Estimates, from a fitted model

Columns: ML-estimated hardness [GPa]; ML-estimated atomic volume Ω [Å³ per atom]
tantalum nickel germanide (TaNiGe), 6.4 14.03
ZrAl2.82Sn0.18, 5.3 17.51
aluminum iron telluride (AlFe3Te2), 3.2 18.78
lithium calcium neodymium sulfide (LiCaNdS3), 2.7 21.9
hafnium zirconium silicide (Hf0.9Zr0.1Si), 14 17.07
intermetallic Cs1.57Rb0.43, 0.20 106.8
chromium tantalum tungsten carbide (CrTaWC3), 21 10.04
S4SrW, 1.7 25.2
YbAl8Si1.28Au3.72, 6.0 17.57
AsMgMoTaW [Im-3m, cubic], 6.3 16.49
NiRhSb, 2.6 14.90
yttrium barium oxide (YBaO3), 5.6 16.28
AsCuHgS3, 1.4 21.0
intermetallic Zn11Bi2, 1.9 20.0
strontium neodymium copper oxide (SrNdCuO3), 5.5 16.37
intermetallic YFeGa4, 4.9 17.05
As2GeS6Tl2, 0.53 25.3
Tm5In11Ni6, 3.6 19.75
cerium barium nitride (CeBaN2), 6.1 18.57
Cd3F2S2, 1.6 18.32
Ge3La6Te11Tl3, 1.7 32.8
MnS0.5Se1.5, 3.4 21.0
intermetallic YPtSn, 4.9 21.3
C4Fe4Ge, 12 9.61